Predictions of a model fitted to DFT for known or invented materials.

| compound | space group | theory | shear modulus μ [GPa] |
|---|---|---|---|
| sulfur trioxide trimer | #160 | ML-r²SCAN | 5.1 |
| Co2IrNi | #123 | ML-r²SCAN | 112 |